Neither calculated nor measured, every value below is a machine-learned model's estimate of what the named method would find. Some random noise has been added.

Turning to Sn (100) deposited over 8.3 atoms of B per square nanometre on NbN (001) (remark: not checked against measurements), the ML-r2SCAN meta-GGA work of separation after relaxation amounts to 1.1 J m-2.
The predicted relaxed adhesion energy (work per area to split the interface, minimized over which surface keeps the impurity) for rutile-structured TiO2 (100) coated with Co (0001), with 2.5e14 atoms/cm² of O at the boundary (remark: not checked against measurements), using ML-r2SCAN meta-GGA, is 1.14 J m-2.
Based on ML-r2SCAN+rVV10, the relaxed separation work for the Ag (001)/CoSi2 (111) interface with a sheet density of 8.2e14 Cr atoms per cm² (remark: this method has passed no lab check, and failed one on pairs that react) is estimated at 2.7 J m-2.
[ML-HSE06 hybrid DFT] The binding energy (positive if they attract) (between neutral defects) for Ru on Ge's site next to interstitial Mn in zinc-blende SiGe (F-43m, an ordered alloy) is about 1.9 eV.
ML-r2SCAN meta-GGA puts the segregation energy per dopant atom for an interface between Ca and Si (110) containing Zr at an interstitial site (remark: an idealized interface) at -0.8 eV.
Using ML-HSE06 hybrid DFT, we find that the binding energy of the added interstitial for the vacancy-dopant cluster Be4V in Si (silicon) after capturing the B_i defect (remark: all defects neutral) is about 3.6 eV.
In the ML-HSE06 hybrid DFT description of the Ta–Ti complex (Ta_i–Ti_i) in A-La2O3, the binding energy for neutral pair from neutral constituents (energy cost of separating the pair) is 0.3 eV.
[ML-r2SCAN meta-GGA] The relaxed adhesion energy (work per area to split the interface, minimized over which surface keeps the impurity) for V-terminated VB2 (0001) covered first with 7.2e14 O atoms per square centimetre and then with In (101) (remark: not checked against measurements) is about 1.2 J m-2.
Modelling Sb (0001) on W2B (101) with 1.83 ML of N between them (remark: not checked against measurements) with ML-r2SCAN meta-GGA, one finds that the relaxed work of adhesion is about 0.13 J m-2.
The short answer is that the ML-r2SCAN meta-GGA segregation energy (final minus initial energy as the dopant leaves the semiconductor interior for the best interface site) for Zr5Ge3 on Ge (110) with interstitial vanadium at the interface (remark: an idealized interface) is -2.22 eV.
